Machine-learning estimates for real and hypothetical materials

Crystal  Space group  Functional  Result
monoclinic calcium pyrovanadate (Ca$_{2}$V$_{2}$O$_{7}$)  C2/m, no. 12  ML-HSE06  electronic permittivity 3.4
stannite copper cadmium germanium sulfide  -  ML-r2SCAN  electronic permittivity 8
trigonal TiZr$_{2}$O$_{6}$  P321, no. 150  ML-r2SCAN  electronic permittivity 5.3
Cs2Pd3S4  Fmmm  ML-r2SCAN  electronic permittivity by r2SCAN 5.9
monoclinic TiHf$_{7}$Zn$_{16}$O$_{32}$  C2/m, no. 12  ML-PBE0  electronic permittivity 3.7
orthorhombic dysprosium aluminate  -  ML-HSE06  electronic permittivity 3.7
Ca3TiO5  P4/m  ML-r2SCAN  electronic permittivity by r2SCAN 3.8
Y3MnGaS7  P63  ML-r2SCAN and HSE06  electronic permittivity 6.4